These calculated values have been blurred a little, so none is exact

| Crystal | Symmetry | System | Method | Trap level Et − Ev (+3/+2) [eV] |
|---|---|---|---|---|
| monoclinic HfO2 | No. 14 | defect pair of a tungsten substitutional on hafnium and a silicon substitutional on hafnium | approximate HSE | 0.3 |